ML estimates for known or invented materials:

When amorphous HfO2 covered by crystalline ZrRu is calculated with ML-r2SCAN meta-GGA (remark: a learned potential made the glass), the unrelaxed work of adhesion is 3.55 J m-2. We ran ML-r2SCAN meta-GGA on the (01-15) face of rhombohedral La2Zn2Ga2GeC16 [R3m, #160] and found that its surface formation energy is 0.82 J m-2.